Approximate values from a learned model for real and hypothetical materials (not calculations):

Task: estimate the ML-r²SCAN result for glassy Ta17.4Si11.6Ti1.5O69.6 (remark: a learned potential made the glass).
Answer: formation energy -2.92 eV per atom

Task: estimate the ML-r²SCAN result for glassy Y16.7Ga14.3La9.8O55N4.1 (remark: a learned potential made the glass).
Answer: formation energy -2.99 eV per atom